Estimates from a network trained on simulations for real and hypothetical materials (not simulated directly):

Calculations on the interface of In0.5Ga0.5Sb with InSb on a (001) In0.875Al0.125Sb substrate with ML-HSE06 with spin–orbit coupling (remark: this method failed a lab check) yield a hole barrier from In0.5Ga0.5Sb into InSb of 0.08 eV.

Calculations on the (11-20) surface of Th2ZrCo9 in R-3m with ML-r²SCAN yield a surface formation energy of 1.84 J m⁻².